These calculated values have been blurred a little, so none is exact.

For Va_As-mediated P_As diffusion in zinc-blende AlAs (q = +1) (remark: The lowest form's or the saddle's largest moves, in the smaller cell and then in HSE06, add up to over 0.8 Å, so HSE06's value is less sure), the approximate r²SCAN highest transition state energy for dopant hopping is about 2.78 eV.
For Va_O-mediated S_O diffusion in garnet Y3Al5O12 (q = 0) (remark: At the highest saddle the closed shell isn't the lowest electronic state), the highest transition state energy for dopant hopping expected from approximate HSE06 is about 3.25 eV.
The approximate HSE06 highest transition state energy for dopant hopping for Al migration by the vacancy mechanism in BAs (F-43m, zinc-blende, on B's site, paired with a vacancy of B, charge -3) (remark: The r2SCAN search in 216 sites also met a path whose top is at only about 3.4 eV) is 0.94 eV.
We consider Hf migration by the vacancy mechanism in AlAs (F-43m, zinc-blende, on Al's site, paired with a vacancy of Al, charge -2), for which the approximate r²SCAN highest transition state energy for dopant hopping is about 0.89 eV.
For reference, the approximate r²SCAN highest transition state energy for dopant hopping for Va_Ga-mediated Sn_Ga diffusion in zinc-blende GaAs (q = -2) is about 2.36 eV.
Estimated highest transition state energy for dopant hopping for Va_O-mediated C_O diffusion in rock-salt MgO (q = -2) (approximate r²SCAN): about 4.9 eV.
As for In migration by the vacancy mechanism in GaSb (F-43m, zinc-blende, on Ga's site, paired with a vacancy of Ga, charge -3), the highest transition state energy for dopant hopping with approximate r²SCAN comes out at 1.65 eV.
Modelling Va_O-mediated C_O diffusion in β-Ga2O3 (q = 0) with approximate r²SCAN, one finds that the highest transition state energy for dopant hopping is about 2.3 eV.
Checked the approximate r²SCAN highest transition state energy for dopant hopping for vacancy-mediated vanadium diffusion on the Ni sublattice in fcc Ni and got about 1.09 eV.
The approximate r²SCAN number for the highest transition state energy for dopant hopping of Va_Y-mediated Ca_Y diffusion in rhombohedral YOF (q = -4) (remark: The guest and the vacancy have formal charges of one sign, so they may repel, and be kept together only by the definition) is 3.01 eV.
The short answer is that the approximate r²SCAN highest transition state energy for dopant hopping for Va_O-mediated F_O diffusion in polar orthorhombic HfO2 (q = +1) (remark: At the highest saddle the closed shell isn't the lowest electronic state; If the spin changes on the way, to 2 unpaired electrons, the barrier in r2SCAN could be as low as 2.42 eV; If the spin changes on the way, to 2 unpaired electrons, the barrier in HSE06 could be as low as 2.57 eV; In r2SCAN, in the smaller cell, this record's own spin lies at only 1.73 eV at the highest saddle of the path with 2 unpaired electrons) is 2.96 eV.
Property: highest transition state energy for dopant hopping; system: Cl migration by the vacancy mechanism in MoS2 (P63/mmc, bulk 2H, on S's site, paired with a vacancy of S, charge +1) (remark: In r2SCAN, at the highest saddle, a mostly empty level lies below the host's valence edge, so the defect may not quite hold this charge there); approximate r²SCAN value: 2.55 eV.
In approximate r²SCAN, the highest transition state energy for dopant hopping associated with Va_Ni-mediated W_Ni diffusion in orthorhombic NiSi is 2.3 eV.
For Se migration by the vacancy mechanism in Ge (Fd-3m, diamond-cubic, on Ge's site, paired with a vacancy of Ge, charge -2), the highest transition state energy for dopant hopping at the approximate r²SCAN level of theory is 0.55 eV.
For Va_Co-mediated Nb_Co diffusion in fluorite-type CoSi2, we find the approximate r²SCAN highest transition state energy for dopant hopping to be 1.30 eV.
In this work, the highest transition state energy for dopant hopping for Va_N-mediated S_N diffusion in orthorhombic Si2N2O (q = +2) (remark: At the highest saddle the closed shell isn't the lowest electronic state) at the approximate HSE06 level is about 3.64 eV.
The approximate r²SCAN result for the highest transition state energy for dopant hopping of Va_Mo-mediated Zn_Mo diffusion in bcc Mo is about 0.42 eV.
The highest transition state energy for dopant hopping for Va_S-mediated Cl_S diffusion in zinc-blende ZnS (q = +3) (remark: The guest and the vacancy have formal charges of one sign, so they may repel, and be kept together only by the definition), according to approximate r²SCAN, is 0.90 eV.
